Properties predicted by machine learning.

Task: estimate the ML-r²SCAN result for a PdGa/Ge(111) Schottky junction.
Answer: γ_int 0.74 J m⁻²

Task: estimate the ML-HSE06 result for Na2NpGeO6 (P42/m).
Answer: estimated bandgap 3.87 eV

Q: What does ML-r²SCAN give for K2LaF5 (P4/mmm)?
A: The conduction-band effective mass is 3.0 m0.

Task: estimate the ML-r²SCAN result for Si and Zr on each other's sites in ZrSi (Pnma) (charge: 0).
Answer: defect formation energy E_form of a closely spaced antisite pair 5.86 eV